Formula & Symmetry & Case & Theory & Result \\
\hline
Zr$_{2}$Ir$_{2}$Si$_{3}$ & Cmcm & neutral vacancy on the iridium sublattice, under iridium-rich conditions & ML-r²SCAN & ΔE$_{f}$ 2.4 eV \\
ZrBe$_{3}$ (211) surface & Fm$\bar{3}$ & - & ML-r²SCAN & surface formation energy 2.3 J/m2 \\